Estimated by a model fitted to DFT

1. diamond-cubic C, migration of the Ni_C–V_C pair, neutral: ML-DFT-r2SCAN migration barrier 6.94 eV
2. ordered Hf₀.₅Zr₀.₅O₂ in Pc, complex formed by a tantalum-for-zirconium substitution and an oxygen vacancy, ordered alloy: ML-predicted DFT-HSE06 binding energy of the complex for Ta_Zr (q = -1) + V_O (q = -1) ⇌ (Ta_Zr–V_O) (q = -2) (positive means attraction) 0.95 eV
3. monoclinic HfO₂, complex formed by a hafnium vacancy and an interstitial nickel atom: ML-DFT-HSE06 (remark: shallow levels aren't counted) (2-/3-) CTL below the CBM 2.21 eV
4. monoclinic ZrO2 in P21/c, Sb on Zr's site next to W on Zr's site: ML-DFT-HSE06 binding energy of the complex for Sb_Zr (q = +1) + W_Zr (q = 0) ⇌ (Sb_Zr–W_Zr) (q = +1) (positive means attraction) 0.14 eV